Surrogate-model predictions

## monoclinic HfO2, Hf_i interstitial beside interstitial Co
ML-HSE06 results
binding energy of the neutral pair: 0.9 eV